ML estimates for possibly hypothetical materials (not first-principles results).

| Compound | Symmetry | Case | Method | Remark | Result |
|---|---|---|---|---|---|
| cesium aluminate | Fd-3m, No. 227 | - | ML-DFT-r2SCAN | - | universal anisotropy index 0.72 |
| CaAc<sub>2</sub>B<sub>10</sub>O<sub>19</sub> | C2, No. 5 | - | ML-r2SCAN + spin-orbit coupling | - | conduction spin splitting coefficient α 0.0745 eV Å |
| MnPdTeO<sub>6</sub> | P-31c, No. 163 | - | ML-r2SCAN+U | - | hole mass (in the ab plane) 5.3 m_e |
| scandium palladium boride (ScPd<sub>3</sub>B<sub>4</sub>) | P6<sub>3</sub>/m, No. 176 | - | ML-DFT-r2SCAN | - | resistivity times mean free path along best axis 13.0 ×10⁻¹⁶ Ω m² |
| GdZr<sub>6</sub>NCl<sub>18</sub> | Cm, No. 8 | - | ML-r2SCAN shifted to the HSE06 gap | - | efficiency of an ideal solar cell 0.5 μm thick by direct absorption 19.6 % |
| YCuS2F4 | P1 | - | ML-r2SCAN+rVV10 | - | elastic constant (C44) 17.8 GPa |
| LaCe<sub>2</sub>Y<sub>3</sub>Co<sub>12</sub>O<sub>12</sub> | P4/n, No. 85 | - | ML-DFT-r2SCAN | - | absorption of a small sphere in water (400 to 700 nm) 15.9 μm²/μm³ |
| interface between TiN(001) and trigonal boria-type B<sub>2</sub>O<sub>3</sub>(01−11) | - | - | ML-r2SCAN+rVV10 | this method failed a lab check | contact angle 139 degrees |
| P-3m1 SrMg2Sb2(0001) on Pnnm FeP2(101) | - | - | ML-r2SCAN+rVV10 | - | interface dipole -1.51 eV |
| MgF2 | I41/amd | at 300 K | ML-DFT-r2SCAN | - | median speed (heat carriers) 3.60 km/s |
| AuAs<sub>5</sub>Sb<sub>4</sub> | I4/mmm, No. 139 | - | ML-DFT-r2SCAN | - | colour CIELAB (L*) 93.7 |
| Ca<sub>3</sub>Ag<sub>5</sub> intermetallic | Cmcm, No. 63 | - | ML-DFT-r2SCAN | - | sunlight absorbed by an opaque piece 26.0 % |